Approximate values: calculated results with some random noise added.

The approximate r²SCAN+rVV10 with HSE06 band edges functional places the conduction offset (film less substrate) for F-43m CdSe(110) on P21/c As2Se3(010) at about -0.82 eV.
Within approximate r²SCAN (VASP, on a learned potential's structure, cutoff ev: 450, mesh ang: 32, semicore: True), the segregation energy per defect for a (11-22) grain boundary in Ru with O in hole 3 comes to 0.1 eV.
The predicted segregation energy per defect for a Σ5(310) grain boundary in Cu (structure 2) with O at interstitial site 3, using approximate r2SCAN, is about -1.62 eV.
The approximate r2SCAN value of the migration barrier (in all three dimensions) for vacancy-mediated zirconium diffusion on the titanium sublattice in hcp Ti (P6_3/mmc) is about 1.06 eV.
The approximate r2SCAN prediction for the transition level above valence band (0/-1) of a nearest-neighbor P_Ge–C_Ge pair in Ge is 0.68 eV.
Approximate HSE06 predicts the binding energy (positive if they attract) (Fermi level at the valence band's top) for a nearest-neighbor Be_i–In_Ga pair in GaN to be about 0.58 eV.
If approximate HSE06 is used for a nearest-neighbor S_C–N_C pair in diamond (C) (remark: N_C–S_C(-1) has rearranged away from the named sites), the resulting binding energy (positive if they attract) (Fermi level at the conduction band's bottom) is about 3.22 eV.
At the approximate r2SCAN level, the unrelaxed work of separation for a largely disordered Be3Hf/a-Al2O3 stack, interfacial oxygen 7 nm⁻² (remark: a learned potential made the glass) is 3.46 J/m².
